Surrogate-model predictions

Within surrogate r²SCAN+rVV10, hexagonal NbN (10-11) grown on hexagonal BaAg5 (0001) is found to have a work of separation (WoS) of 2.3 J m⁻².

Within surrogate r²SCAN+rVV10, orthorhombic TiGe2 (001) grown on cubic Ni3Ge (110) is found to have a work of separation (WoS) of 4.3 J m⁻².

Within surrogate r²SCAN+rVV10, orthorhombic Nb3B4 (001) grown on orthorhombic LaScO3 (001) (remark: this method failed a lab check: work of separation) is found to have a work of separation (WoS) of 2.4 J m⁻².

tetragonal MoO2 (101) grown on hexagonal YGa2 (0001) was studied in surrogate r²SCAN+rVV10, where its work of separation (WoS) equals 3.3 J m⁻².

hexagonal Re (0001) grown on cubic Li (111) was studied in surrogate r²SCAN+rVV10, where its work of separation (WoS) equals 2.5 J m⁻².

Within surrogate r²SCAN+rVV10, tetragonal CaMoO4 (101) grown on trigonal SrZn2As2 (10-11) is found to have a work of separation (WoS) of 0.7 J m⁻².

Within surrogate r²SCAN+rVV10, hexagonal MoP (10-10) grown on cubic Al (100) is found to have a work of separation (WoS) of 2.1 J m⁻².

cubic GaN (100) grown on monoclinic LuNbO4 (110) was studied in surrogate r²SCAN+rVV10, where its work of separation (WoS) equals 1.9 J m⁻².

Within surrogate r²SCAN+rVV10, Ibam SiS2(100) on I-42d CuGaS2(103) is found to have a work of separation (WoS) of 0.3 J m⁻².

the MgB2 (10−11)–TiAl (101) interface was studied in surrogate r²SCAN+rVV10 (remark: this method has passed no lab check, and failed one on pairs that react), where its interfacial cleavage energy equals 3.4 J m⁻².

tetragonal ScPO4 (110) grown on hexagonal AlN (11-20) was studied in surrogate r²SCAN+rVV10, where its work of separation (WoS) equals 0.8 J m⁻².

hexagonal Zr2InN (10-10) grown on orthorhombic Ag3AsS4 (010) was studied in surrogate r²SCAN+rVV10 (remark: this method failed a lab check: work of separation), where its work of separation (WoS) equals 1.9 J m⁻².

tetragonal Mo5Si3 (101) grown on hexagonal YGa2 (10-11) was studied in surrogate r²SCAN+rVV10, where its work of separation (WoS) equals 2.9 J m⁻².

the C-terminated Ti3AlC (111)–La (111) interface was studied in surrogate r²SCAN+rVV10 (remark: this method has passed no lab check, and failed one on pairs that react), where its interfacial cleavage energy equals 3 J m⁻².

Within surrogate r²SCAN+rVV10, cubic Ag (111) grown on cubic GeTe (110) (remark: this method failed a lab check: work of separation) is found to have a work of separation (WoS) of 1 J m⁻².

Within surrogate r²SCAN+rVV10, hexagonal Hf (0001) grown on tetragonal Sr2Nb5O9 (001) is found to have a work of separation (WoS) of 2.5 J m⁻².

P213 CoSi(110) on Fm-3m NaCl(110) was studied in surrogate r²SCAN+rVV10 (remark: this method failed a lab check: work of separation), where its work of separation (WoS) equals 0.4 J m⁻².

the MoB (112)–CuZn (110) interface was studied in surrogate r²SCAN+rVV10 (remark: this method has passed no lab check, and failed one on pairs that react), where its interfacial cleavage energy equals 3.3 J m⁻².

Pm-3m NiAl(110) on P63/mmc Hf(0001) was studied in surrogate r²SCAN+rVV10, where its work of separation (WoS) equals 3.9 J m⁻².

Within surrogate r²SCAN+rVV10, P4/nmm LaCuOS(001) on F-43m GaSb(100) is found to have a work of separation (WoS) of 1.3 J m⁻².

orthorhombic Cu3Sn (100) grown on tetragonal SnO2 (101) was studied in surrogate r²SCAN+rVV10 (remark: this method failed a lab check: work of separation), where its work of separation (WoS) equals 1.7 J m⁻².

Within surrogate r²SCAN+rVV10, tetragonal YB4 (100) grown on trigonal ZrTe2 (0001) is found to have a work of separation (WoS) of 1.2 J m⁻².

TaN (10-10) [P-62m] grown on cubic YIr2 (110) was studied in surrogate r²SCAN+rVV10, where its work of separation (WoS) equals 4.1 J m⁻².

cubic LaBi (100) grown on hexagonal Nb3S4 (11-20) was studied in surrogate r²SCAN+rVV10, where its work of separation (WoS) equals 0.7 J m⁻².

Pm-3m NbIr3(100) on P42/mnm IrO2(110) was studied in surrogate r²SCAN+rVV10, where its work of separation (WoS) equals 4.1 J m⁻².

Within surrogate r²SCAN+rVV10, tetragonal RuO2 (110) grown on tetragonal PtS (101) (remark: this method failed a lab check: work of separation) is found to have a work of separation (WoS) of 1.2 J m⁻².

P63/mmc V2AlC(0001) on R-3m Y2C(10-14) was studied in surrogate r²SCAN+rVV10, where its work of separation (WoS) equals 3 J m⁻².

Within surrogate r²SCAN+rVV10, Co(0001) on Mo-ended Mo3Si(110) (A15 structure) (remark: this method has passed no lab check, and failed one on pairs that react) is found to have an interfacial cleavage energy of 4.4 J m⁻².

Within surrogate r²SCAN+rVV10, cubic Mo (110) grown on TaN (11-20) [P-6m2] is found to have a work of separation (WoS) of 4.4 J m⁻².

cubic TiN (100) grown on tetragonal LaOCl (001) was studied in surrogate r²SCAN+rVV10 (remark: this method failed a lab check: work of separation), where its work of separation (WoS) equals 0.6 J m⁻².

Within surrogate r²SCAN+rVV10, Be(0001) on HfO2(210) (polar orthorhombic hafnia structure) (remark: this method failed a lab check: a work of adhesion's change between two substrates) is found to have an interfacial cleavage energy of 1.2 J m⁻².

orthorhombic LaAsTe (101) grown on cubic PbSe (100) was studied in surrogate r²SCAN+rVV10, where its work of separation (WoS) equals 0.6 J m⁻².